Surrogate-model predictions

| Formula | Symmetry | System | Theory | Remark | Result |
|---|---|---|---|---|---|
| hexagonal La2O3 | - | Cl in place of one O atom paired with Li in place of one La atom | ML-HSE06 | - | binding energy (positive if they attract) (Cl_O(0) + Li_La(-2) → Cl_O–Li_La(-2)) 1.14 eV |
| monoclinic HfO2 | - | complex of Na replacing a Hf atom and interstitial N | estimated HSE06 | - | binding energy (positive if they attract) (Na_Hf(0) + N_i(+3) → Na_Hf–N_i(+3)) 1.73 eV |
| rutile SnO2 | - | C(i) in the +2 charge state | estimated r2SCAN | - | migration energy 1.25 eV |
| sphalerite ZnTe | - | As_Te substitution next to Be in place of one Zn atom | ML-estimated HSE06 | - | binding energy (positive if they attract) (between neutral defects) 0.13 eV |
| Si2N2O | - | Cu in interstitial configuration [-1], orthorhombic | ML-predicted r2SCAN | - | migration barrier 0.43 eV |
| bulk hexagonal BN | - | complex of tantalum on the boron site and a missing nitrogen atom | surrogate HSE06 | shallow levels aren't counted | 0/-1 thermodynamic level below the CBM 1.33 eV |
| α-quartz SiO2 | P3221 | Nb_Si-Sr_Si pair | estimated HSE06 | shallow levels aren't counted | ε(+2/+1) − E_V 0.35 eV |
| α-Al2O3 | - | In_Al-Zn_Al complex | surrogate HSE06 | shallow levels aren't counted | transition level above valence band (+1/0) 0.57 eV |
| Si3N4 | P63/m | interstitial Bi atom carrying total charge 0, β-phase | ML-estimated HSE06 | - | rate-limiting migration barrier 0.28 eV |
| rutile GeO2 | P42/mnm | nearest-neighbor pair of a Zn atom occupying a Ge site and Mg on the Ge site | ML-HSE06 | - | charge-conserving binding energy for Mg_Ge(0) + Zn_Ge(+1) → Mg_Ge–Zn_Ge(+1) 1.06 eV |
| diamond cubic Si | Fd-3m | La at a Si site paired with substitutional P on the Si sublattice | ML-HSE06 | - | binding energy associated with La_Si(+1) + P_Si(+1) → La_Si–P_Si(+2) 0.54 eV |
| bixbyite Y2O3 | - | Ca substituting for Y paired with Mg at an Y site | ML-estimated HSE06 | - | binding energy (positive if they attract) (Fermi level at the conduction band's bottom) -0.16 eV |